Compound  Symmetry  Theory  Estimated electronic band gap [eV]
La$_{2}$Pt$_{2}$O$_{7}$  Pnma  ML-HSE06  2.20
Sr$_{3}$CdV$_{12}$O$_{32}$  C2/m  ML-HSE06  2.24
Ba$_{4}$Hf$_{3}$O$_{10}$  I4/mmm  an ML model of an optimally tuned hybrid with spin-orbit coupling  5.92
Mg$_{3}$Be$_{3}$Cd$_{2}$Hg$_{2}$Te$_{10}$  Cm  ML-HSE06  2.04
Al$_{6}$Bi$_{17}$IrO$_{36}$  P1  ML-HSE06  2.24
Ca$_{6}$MgAgCl$_{16}$  R3m  ML-HSE06  1.25
Ag$_{3}$SbO$_{4}$  Pmn2$_{1}$  ML-HSE06  0.92
CsNaAgCl3  P21/m  ML-HSE06  4.04